Compound & Space group & Functional & Bulk modulus B_0 [GPa] \\
\hline
Al11Cr4H15 & I4/m & ML-r2SCAN & 82 \\